Neural-network predictions for possibly hypothetical materials

ML-r2SCAN meta-GGA run on Pd2Ge/Ge(111) metal-semiconductor junction finished: interfacial energy γ = 0.67 J m⁻²
ML-r2SCAN meta-GGA run on Re2P/AlP(001) metal-semiconductor junction finished: interfacial energy γ = 1.56 J m⁻²
ML-r2SCAN meta-GGA run on VSb2/diamond(100) metal-semiconductor junction finished: interfacial energy γ = 4.18 J m⁻²
ML-r2SCAN meta-GGA run on MoIr3/AlAs(001) metal-semiconductor junction finished: interfacial energy γ = 1.11 J m⁻²
ML-r2SCAN meta-GGA run on Ti2Ga/diamond(100) metal-semiconductor junction finished: interfacial energy γ = 2.99 J m⁻²
ML-r2SCAN meta-GGA run on Pd2Si/GaSb(110) metal-semiconductor junction finished: interfacial energy γ = 0.61 J m⁻²
ML-r2SCAN meta-GGA run on WC/InGaP2(001) metal-semiconductor junction finished: interfacial energy γ = 2.15 J m⁻²
ML-r2SCAN meta-GGA run on LuSi/CdSe(10-10) metal-semiconductor junction finished: interfacial energy γ = -0.85 J m⁻²
ML-r2SCAN meta-GGA run on VNi3/AlN(000-1) metal-semiconductor junction finished: interfacial energy γ = 2.56 J m⁻²
ML-r2SCAN meta-GGA run on LaGa2 on H-terminated diamond(001) finished: interfacial energy γ = 1.24 J m⁻²
ML-r2SCAN meta-GGA run on Nb/ZnS(110) metal-semiconductor junction finished: interfacial energy γ = -0.01 J m⁻²
ML-r2SCAN meta-GGA run on TaNi3/CdSe(10-10) metal-semiconductor junction finished: interfacial energy γ = 1.15 J m⁻²
ML-r2SCAN meta-GGA run on Ti4P3/Ge(110) metal-semiconductor junction finished: interfacial energy γ = 1.09 J m⁻²
ML-r2SCAN meta-GGA run on Cr3Si/ZnTe(110) metal-semiconductor junction finished: interfacial energy γ = 2.27 J m⁻²
ML-r2SCAN meta-GGA run on V3Pd/4H-SiC(0001) metal-semiconductor junction finished: interfacial energy γ = 1.42 J m⁻²
ML-r2SCAN meta-GGA run on Ag3Sb on CdSe(0001) finished: interfacial energy γ = 0.35 J m⁻²
ML-r2SCAN meta-GGA run on ZrCr2/ZnO(10-10) metal-semiconductor junction finished: interfacial energy γ = -1.64 J m⁻²
ML-r2SCAN meta-GGA run on TaB/GaP(100) metal-semiconductor junction finished: interfacial energy γ = 1.75 J m⁻²
ML-r2SCAN meta-GGA run on Zr3Si2 on GaN(0001) finished: interfacial energy γ = 0.04 J m⁻²
ML-r2SCAN meta-GGA run on PdSn/GaN(0001) metal-semiconductor junction finished: interfacial energy γ = 1.66 J m⁻²
ML-r2SCAN meta-GGA run on CuSe2/ZnTe(110) metal-semiconductor junction finished: interfacial energy γ = 0.30 J m⁻²
ML-r2SCAN meta-GGA run on PtZn on InGaAs2(110) finished: interfacial energy γ = 0.81 J m⁻²
ML-r2SCAN meta-GGA run on Pd5In3/CdS(0001) metal-semiconductor junction finished: interfacial energy γ = 0.76 J m⁻²
ML-r2SCAN meta-GGA run on ScRe2/Si(100) metal-semiconductor junction, with Li segregation finished: interfacial energy γ = 0.27 J m⁻²